Crystal; Symmetry; System; Functional; Remark; Result
cadmium(0001)/1L antimony telluride; -; -; ML-r²SCAN+rVV10; -; W_ad (unrelaxed) 0.49 J m⁻²
Nb12WO33; C2; (10-1) surface; ML-r²SCAN+rVV10; -; E_vac − E_VBM 6.44 eV
monoclinic KTl₂GaI₄; P2/m; (101) surface plane, from the bulk band edges; ML-HSE06; -; E_vac − E_VBM 5.24 eV
AgTa0.5Nb0.5O3/SrZr0.75Ti0.25O3 on PbGeO3(001); -; -; an ML model of a dielectric-dependent hybrid + spin-orbit coupling; this method failed a lab check; valence band offset ΔE_v (positive if lower in SrZr₀.₇₅Ti₀.₂₅O₃) 1.09 eV
monoclinic Na₃PaGe₂S₆; C2/m; (001) surface plane, from the bulk band edges; ML-HSE06; -; E_vac − E_VBM 4.35 eV
hexagonal In₂S₃ (indium(III) sulfide); P6₁; S diffusing interstitially, path: the easiest; ML-r²SCAN+rVV10 on a learned potential's paths; -; E_mig 0.56 eV
CsGdW2O8; P-3m1; -; ML-r²SCAN+D4; -; bulk modulus B 29.0 GPa
tetragonal Cu₂CaSnS₄; I-42m; As atom occupying a Sn lattice site; ML-r²SCAN with HSE06 band edges; further charges may be stable; transition level ε(0/+) measured from the VBM 0.92 eV
orthorhombic Sr₃Bi₂P₄; Pnnm; O atom occupying a P lattice site; ML-HSE06; further charges may be stable; transition level ε(0/+) measured from the VBM 0.64 eV
amorphous SiLaZrOx (Si:La:Zr = 64:31:5); -; -; ML-r²SCAN with HSE06's shift; "a learned potential made the glass; this method failed a lab check"; estimated Tauc bandgap E_g 6.24 eV
monoclinic Pb₄Lu₂O₇; P2₁; -; ML-HSE06 with spin-orbit coupling; -; estimated bandgap 2.93 eV
amorphous Ba–B (88 at.% Ba and 12 at.% B, ρ = 2.293 g/cm³); -; -; ML-r2SCAN; a learned potential made the glass; DC dielectric constant 15.3